CaWSbO6 [Cm], for T = 300 K; ML-r2SCAN+U; thermal-conductivity-weighted median phonon group velocity: 2.7 km s⁻¹
LaYH4 [I41/amd]; ML-r2SCAN; unscreened Drude ħω_p: 3.5 eV
Mg3Ta2Cr3Fe12B13 [C2/m]; ML-r2SCAN; C44: 127 GPa
Y8NiSe4Te3 [R-3m]; ML-r2SCAN; C13: 48 GPa